crystalline AlCo on amorphous ZrO2 with 7 O/nm² between them by ML-DFT (r2SCAN) (remark: a learned potential made the glass) → unrelaxed work of separation 3.45 J/m²
crystalline PtMnC2 deposited on a-Al2O3, interfacial oxygen 4.5 nm⁻² by ML-DFT (r2SCAN) (remark: a learned potential made the glass) → unrelaxed work of separation 2.11 J/m²
Ni3Ti on amorphous HfO2 by ML-DFT (r2SCAN) (remark: a learned potential made the glass) → unrelaxed work of separation 2.74 J/m²
crystalline Ta3Pt deposited on a-ZrO2, interfacial oxygen 2 nm⁻² by ML-DFT (r2SCAN) (remark: a learned potential made the glass) → unrelaxed work of separation 3.94 J/m²
crystalline AuTc deposited on a-HfSiO4, interfacial oxygen 2 nm⁻² by ML-DFT (r2SCAN) (remark: a learned potential made the glass) → unrelaxed work of separation 1.14 J/m²
TaZr on amorphous Al2O3 with 2 O/nm² between them by ML-DFT (r2SCAN) (remark: a learned potential made the glass) → unrelaxed work of separation 3.20 J/m²
crystalline Hf3VN4 deposited on a-ZrO2, interfacial oxygen 7 nm⁻² by ML-DFT (r2SCAN) (remark: a learned potential made the glass) → unrelaxed work of separation 5.17 J/m²
Ca3Ti deposited on a-SiO2 by ML-DFT (r2SCAN) (remark: a learned potential made the glass) → unrelaxed work of separation 3.22 J/m²
GaRh deposited on a-HfSiO4 by ML-DFT (r2SCAN) (remark: a learned potential made the glass) → unrelaxed work of separation 0.49 J/m²
largely disordered La3Ta deposited on a-HfO2, interfacial oxygen 2 nm⁻² by ML-DFT (r2SCAN) (remark: a learned potential made the glass) → unrelaxed work of separation 3.71 J/m²
crystalline TiW deposited on a-Al2O3 by ML-DFT (r2SCAN) (remark: a learned potential made the glass) → unrelaxed work of separation 3.61 J/m²
BiY on amorphous HfO2 by ML-DFT (r2SCAN) (remark: a learned potential made the glass) → unrelaxed work of separation 1.96 J/m²